SrCa2LaPt [P4/mmm], neutral Sr vacancy, Sr-rich | ML-r²SCAN | E_f: 1.19 eV
Ba3SrMn4O12 [I4mm], neutral vacant manganese site, manganese chemical potential at its upper limit | ML-r²SCAN | E_f: 8.68 eV
Fe3Zn [P63/mmc], neutral vacant zinc site, zinc chemical potential at its upper limit | ML-r²SCAN | E_f: 2.06 eV
Al9Cu5B6P10Se10 [P2/c], neutral vacant copper site, copper chemical potential at its upper limit | ML-r²SCAN+rVV10 | E_f: 0.27 eV
SrNbSe3 [P63/mmc], neutral vacant strontium site, strontium chemical potential at its upper limit | ML-r²SCAN+rVV10 | E_f: 4.30 eV
CsTaTeO6 [P312], neutral vacant tantalum site, tantalum chemical potential at its upper limit | ML-r²SCAN | E_f: 14.88 eV
Sc2Os2O7 [Fd-3m], neutral vacant oxygen site, oxygen chemical potential at its upper limit | ML-r²SCAN | E_f: 3.79 eV
CsNiH9C2O10 [P-1], neutral vacant oxygen site, oxygen chemical potential at its upper limit | ML-r²SCAN+U | E_f: 3.50 eV
Nb5AuCN2 [P-6m2], neutral Nb vacancy, Nb-rich | ML-r²SCAN | E_f: 2.13 eV
Ti2BC [Cmcm], neutral C vacancy, C-rich | ML-r²SCAN | E_f: 2.09 eV
TaW3C3S4N4 [P-1], neutral vacant sulfur site, sulfur chemical potential at its upper limit | ML-r²SCAN | E_f: 2.75 eV
magnesium aluminate [Pna21], neutral vacant oxygen site, oxygen chemical potential at its upper limit | ML-r²SCAN | E_f: 6.96 eV